Machine-learning estimates, not calculations

Task: estimate the ML-predicted r2SCAN+rVV10 result for Ru5Si3 (010)/ZrB12 (100).
Answer: work of separation 4.6 J/m^2

Task: estimate the ML-predicted r2SCAN+rVV10 result for Fm-3m Au(110) on Im-3m Cr(111).
Answer: work of separation 3.6 J/m^2

Task: estimate the ML-predicted r2SCAN+rVV10 result for Si2N2O (100)/MgO2H2 (0001).
Answer: work of separation 0.9 J/m^2

Q: What does ML-predicted r2SCAN+rVV10 give for Pm-3m BaSnO3(110) on Pnma LaScO3(100)?
A: The work of separation is 3.1 J/m^2.

Q: What does ML-predicted r2SCAN+rVV10 give for the Ti2N (110)–CuAu (101) interface (remark: this method has passed no lab check, and failed one on pairs that react)?
A: The work of separation is 3.1 J/m^2.

Task: estimate the ML-predicted r2SCAN+rVV10 result for P63mc CdS(0001)A on R-3c Cr2O3(0001).
Answer: work of separation 0.8 J/m^2

Q: What does ML-predicted r2SCAN+rVV10 give for Fm-3m ZrN(100) on Fm-3m MgSe(100) (remark: this method failed a lab check: work of separation)?
A: The work of separation is 0.8 J/m^2.

Q: What does ML-predicted r2SCAN+rVV10 give for Li (110)/AlSb (111)A (remark: this method failed a lab check: work of separation)?
A: The work of separation is 1.4 J/m^2.

Task: estimate the ML-predicted r2SCAN+rVV10 result for Fd-3m Si(110) on Pnma CaZrO3(010).
Answer: work of separation 1.5 J/m^2

Q: What does ML-predicted r2SCAN+rVV10 give for P63/mmc Nb2AlC(0001) on Pm-3m RuAl(111)?
A: The work of separation is 5.3 J/m^2.

Task: estimate the ML-predicted r2SCAN+rVV10 result for CaMg2N2 (0001)/rhombohedral MoS2 (0001).
Answer: work of separation 0.5 J/m^2

Q: What does ML-predicted r2SCAN+rVV10 give for Cu(001) on CaO(110) (rock salt structure) (remark: this method failed a lab check: a work of adhesion's change between two substrates)?
A: The work of separation is 1.6 J/m^2.

Task: estimate the ML-predicted r2SCAN+rVV10 result for Na (110)/CaSb2O6 (10-11) (remark: this method failed a lab check: work of separation).
Answer: work of separation 2.1 J/m^2

Q: What does ML-predicted r2SCAN+rVV10 give for P63/mmc Zn(0001) on P63mc CdBr2(0001) [4H polytype] (remark: this method failed a lab check: work of separation)?
A: The work of separation is 0.3 J/m^2.

Task: estimate the ML-predicted r2SCAN+rVV10 result for P-6m2 NbN(10-11) on P63/mmc MnTe(10-12) (remark: this method failed a lab check: work of separation).
Answer: work of separation 2 J/m^2

Task: estimate the ML-predicted r2SCAN+rVV10 result for R-3m B13C2(01-12) on P6/mmm YCu5(0001).
Answer: work of separation 4 J/m^2

Q: What does ML-predicted r2SCAN+rVV10 give for MgPd (100)/HfSiS (001)?
A: The work of separation is 1.4 J/m^2.

Q: What does ML-predicted r2SCAN+rVV10 give for SrGa4 (112)/fcc Co (100)?
A: The work of separation is 2.7 J/m^2.

Task: estimate the ML-predicted r2SCAN+rVV10 result for Fm-3m Pd(111) on P6/mmm YGa2(0001).
Answer: work of separation 4.1 J/m^2

Task: estimate the ML-predicted r2SCAN+rVV10 result for Sc2C (0001)/Ta2C (10-10).
Answer: work of separation 4.2 J/m^2

Q: What does ML-predicted r2SCAN+rVV10 give for CeO2 (110)/tetragonal BaTiO3 (100)?
A: The work of separation is 2 J/m^2.

Task: estimate the ML-predicted r2SCAN+rVV10 result for the ZnTiO3 (0001)–Al3Sc (111) interface (remark: this method failed a lab check: a work of adhesion's change between two substrates).
Answer: work of separation 1.3 J/m^2

Task: estimate the ML-predicted r2SCAN+rVV10 result for Fm-3m Cu(111) on Fm-3m ScB12(100).
Answer: work of separation 2.9 J/m^2

Q: What does ML-predicted r2SCAN+rVV10 give for ThN (111)/Cu (110)?
A: The work of separation is 3 J/m^2.

Task: estimate the ML-predicted r2SCAN+rVV10 result for SiO2 (100) (P4_12_12)/CdO (100).
Answer: work of separation 2.1 J/m^2

Task: estimate the ML-predicted r2SCAN+rVV10 result for Im-3m Cs(100) on I-4m2 KGa3(112) (remark: this method failed a lab check: work of separation).
Answer: work of separation 0.8 J/m^2

Task: estimate the ML-predicted r2SCAN+rVV10 result for NbO (110)/MgRh2O4 (100) (remark: this method failed a lab check: work of separation).
Answer: work of separation 4.8 J/m^2

Q: What does ML-predicted r2SCAN+rVV10 give for Pa-3 SrN2O6(110) on F-43m ScNiBi(110)?
A: The work of separation is 0.8 J/m^2.

Q: What does ML-predicted r2SCAN+rVV10 give for LaVO4 (001)/CaWO4 (112)?
A: The work of separation is 1.1 J/m^2.

Task: estimate the ML-predicted r2SCAN+rVV10 result for TiSi2 (021) (Cmcm)/InSe (0001) (P-6m2) (remark: this method failed a lab check: work of separation).
Answer: work of separation 0.3 J/m^2

Q: What does ML-predicted r2SCAN+rVV10 give for Y(0001) on WSi2(101) (molybdenum disilicide structure) (remark: this method has passed no lab check, and failed one on pairs that react)?
A: The work of separation is 3.4 J/m^2.

Q: What does ML-predicted r2SCAN+rVV10 give for Pd4S (110)/LiF (100) (remark: this method failed a lab check: work of separation)?
A: The work of separation is 0.6 J/m^2.